Estimates, from a fitted model

Columns: ML-estimated bulk modulus K [GPa]; ML-estimated enthalpy of formation [eV/atom]; ML-estimated Youngs modulus [gigapascals]; ML-estimated rigidity modulus [GPa]
F₇HIrMg: 26.8, -2.30, 47.1, 18.8
HgSe₀.₈S₀.₂: 55, -0.22, 39.4, 15.1
Al₁₀Fe₂V: 123, -0.26, 185, 73
Al₂Ge₂O₈Pb: 73, -2.42, 88, 33.1
AgAs₂NbO₈: 54, -1.66, 87, 34.0
monoclinic MnO₆Ti₂ (C2/c): 192, -2.79, 257, 101
Ti₀.₈₆₇Fe₁.₃₈₉₉Pt₀.₀₇₃₂Te: 72, -0.46, 93, 35.0
KNdOS: 59, -2.59, 86, 33.7
Zn3InMo3I3O21: 40.4, -1.42, 57, 21.6
H₂Mn₂O₇Se₂: 48.2, -1.36, 60, 23.9
I4/m Hf4F5: 97, -2.57, 118, 46.2
Ho₂Na₄Se₅: 37.2, -1.71, 54, 21.4
AgLaSe₂: 56, -1.49, 63, 24.4
Fm-3m NbB0.0099N0.9841: 297, -1.13, 391, 157
MoNa₄O₁₁Pt₃Sn₃: 103, -1.61, 107, 41.4
Si6Ru: 138, -0.17, 202, 83
cubic Nb₀.₈₅C₀.₉₆₄Pd₀.₁₅ (Fm3̄m): 279, -0.56, 369, 145
Co₃Se: 115, -0.09, 122, 45.1
Ba₃Gd₂Se₆: 46.5, -2.22, 60, 23.9
Ho2Ni12As7: 153, -0.58, 159, 60
Zr4N2.88O0.12: 207, -1.75, 285, 112
Ba2Dy3Fe7P3O11: 102, -2.28, 151, 61
Ba₀.₇₁B₀.₅Ti₀.₂₉Co₀.₅O₃: 104, -2.65, 118, 45.7
Fe₁.₃Al₀.₇O₃: 197, -2.31, 234, 86